Estimated by a model fitted to DFT

Formula  Theory  Remark  Ideal work of separation [J m⁻²]
InGaSb₂(100) [zincblende (110)] covered by Ir₂P(110)  surrogate r²SCAN+rVV10  this method failed a lab check: work of separation  2.2